Calculated results with some random noise added

approximate HSE06 gives the nearest-neighbour pair of Ge occupying one Zr site and Ge on the Zr sublattice in monoclinic ZrO2 (P21/c) a binding energy (positive if they attract) (Ge_Zr(0) + Ge_Zr(+1) → Ge_Zr–Ge_Zr(+1)) of 0.19 eV.